None of the values below was calculated or measured; each is a machine-learned estimate of what the named method would yield. Some random noise has been added.

Based on ML-estimated r2SCAN+rVV10, the relaxed separation work for Ru (0001) in contact with MnP-structured IrSi (011) across an interface containing F at 8.3 atoms per nm² (remark: this method has passed no lab check, and failed one on pairs that react) is estimated at 0.3 J m⁻².
Q: What is the ML-estimated r2SCAN meta-GGA relaxed film-substrate work of separation for a layer of In (101) on a substrate of TaN (10-10) (tungsten carbide type) with 8.9 atoms of F per square nanometre sandwiched between them (remark: not checked against measurements)? A: 0.3 J m⁻².
What does ML-estimated r2SCAN+rVV10 give for the relaxed work of separation (impurity left on the energetically preferred surface) of the interface between Ta (110) and anti-rutile-structured Ti₂N (111) containing Si at an areal density of 7.8 nm^-2 (remark: this method has passed no lab check, and failed one on pairs that react)? 2.9 J m⁻².
For the interfacial work of separation (both surfaces relaxed, impurity retained by the one that binds it more strongly) of rutile-structured RuO₂ (100) coated with Pd (001), with S at 8.4 atoms per nm² at the boundary (remark: not checked against measurements), ML-estimated r2SCAN meta-GGA yields 0.7 J m⁻².
Result for a film of In (101) on rock salt-structured HfC (001) with Cl at an areal density of 8.5 nm^-2 at the interface (remark: this method has passed no lab check, and failed one on pairs that react), ML-estimated r2SCAN+rVV10 level, relaxed adhesion energy (work per area to split the interface, minimized over which surface keeps the impurity): about 1.0 J m⁻².
Turning to an interface holding 8.7 O atoms per square nanometre between Co (0001) and B-type pentoxide-structured Ta₂O₅ (100) (remark: not checked against measurements), the ML-estimated r2SCAN meta-GGA work of separation (relaxed, with the impurity staying on whichever surface gives the lower energy) amounts to 0.2 J m⁻².
Here the interfacial work of separation (both surfaces relaxed, impurity retained by the one that binds it more strongly) for the Mo (110)/bixbyite-structured Sc₂O₃ (110) junction incorporating F at a coverage of 1/3 ML (remark: this method failed a lab check: a work of adhesion's change between two substrates) is given by ML-estimated r2SCAN+rVV10 as about 1.6 J m⁻².
For the Au (001)/scheelite-structured HfGeO₄ (001) junction incorporating Ti impurities at 7.7e14 cm⁻² (remark: this method failed a lab check: a work of adhesion's change between two substrates), the interfacial work of separation expected from ML-estimated r2SCAN+rVV10 is 2.6 J m⁻².
As for Bi (0001) in contact with FeB-structured TiSi (210) across an interface containing H at 1.12 monolayer coverage (remark: this method has passed no lab check, and failed one on pairs that react), the relaxed work of separation with ML-estimated r2SCAN+rVV10 comes out at 0.6 J m⁻².
We consider the interface between Cu (111) and Hf-terminated aluminium diboride-structured HfB₂ (0001) containing 1.0e15 atoms/cm² of Mn (remark: not checked against measurements), for which the ML-estimated r2SCAN meta-GGA interfacial work of separation is 3.3 J m⁻².
With the ML-estimated r2SCAN meta-GGA functional, the relaxed work of separation (cost per unit area of detaching the film, with the impurity on the more favourable face) for Pt₃Sn (111) in contact with wolframite-structured InTaO₄ (010) across an interface containing N at 10.0 atoms per nm² (remark: not checked against measurements) works out to 0.1 J m⁻².
In this work, the relaxed interfacial work of separation for the Bi (0001)/Ti-terminated aluminium diboride-structured TiB₂ (0001) interface with N at 7.9 atoms per nm² (remark: this method has passed no lab check, and failed one on pairs that react) at the ML-estimated r2SCAN+rVV10 level is 1.0 J m⁻².
Note on an interface holding 5.6e14 atoms/cm² of Zr between Pt₃Sn (111) and O-terminated delafossite-structured PdCoO₂ (0001) (remark: this method has passed no lab check, and failed one on pairs that react): interfacial work of separation (both surfaces relaxed, impurity retained by the one that binds it more strongly) with ML-estimated r2SCAN+rVV10 is about 3.1 J m⁻².
Q: What is the ML-estimated r2SCAN meta-GGA work of separation (relaxed separated slabs minus the joined interface, per unit area, with the impurity on its preferred side) for B-terminated aluminium diboride-structured ZrB₂ (0001) coated with Ru (0001), with P at a dose of 6.4e14 cm^-2 at the boundary (remark: not checked against measurements)? A: about 1.8 J m⁻².
With the ML-estimated r2SCAN meta-GGA functional, the relaxed work of separation (impurity left on the energetically preferred surface) for the Au (001)/FeB-structured TiSi (110) boundary decorated with O at an areal density of 6.3 nm^-2 (remark: not checked against measurements) works out to 1.0 J m⁻².
The entry for Ag (111) deposited over Mn at an areal density of 4.7 nm^-2 on matlockite-structured LaOBr (001) (remark: not checked against measurements) records the ML-estimated r2SCAN meta-GGA relaxed work of separation (impurity left on the energetically preferred surface) as 0.3 J m⁻².
